Estimated by a model fitted to DFT

| Formula | Symmetry | System | Functional | Remark | Result |
|---|---|---|---|---|---|
| ferroelectric orthorhombic HfO$_{2}$ | - | N$_{\mathrm{O}}$–Ag$_{\mathrm{Hf}}$ pair | ML-estimated HSE | shallow levels aren't counted | transition level above valence band (-2/-3) 2.72 eV |
| cubic Y$_{2}$O$_{3}$ | Ia$\bar{3}$ | Li$_{\mathrm{i}}$–W$_{\mathrm{Y}}$ pair | ML-HSE | shallow levels aren't counted | transition level above valence band (+4/+3) 2.07 eV |
| diamond cubic Si | - | Cr$_{\mathrm{i}}$–Se$_{\mathrm{Si}}$ pair | ML-predicted HSE | shallow levels aren't counted | transition level above valence band (+1/0) 1.03 eV |
| sphalerite-type CdTe | - | Re$_{\mathrm{Cd}}$–Ag$_{\mathrm{Cd}}$ pair | estimated HSE | shallow levels aren't counted | transition level above valence band (0/-1) 1.5 eV |
| HfZrO$_{4}$ | Pc | Zn$_{\mathrm{Zr}}$–La$_{\mathrm{Zr}}$ pair, long-range-ordered alloy | ML-predicted HSE | shallow levels aren't counted | transition level above valence band (-1/-3) 1.61 eV |
| ZnTe | F$\bar{4}$3m | O$_{\mathrm{Te}}$–Al$_{\mathrm{Zn}}$ pair | ML-HSE | shallow levels aren't counted | transition level above valence band (+1/-1) 2.17 eV |
| α-Al2O3 | R-3c | Zn on Al's site next to interstitial Li | ML-estimated HSE | shallow levels aren't counted | transition level above valence band (+1/0) 0.59 eV |
| monoclinic Ga$_{2}$O$_{3}$ | - | Sc$_{\mathrm{Ga}}$–C$_{\mathrm{O}}$ pair | surrogate HSE | shallow levels aren't counted | transition level above valence band (-1/-2) 3.91 eV |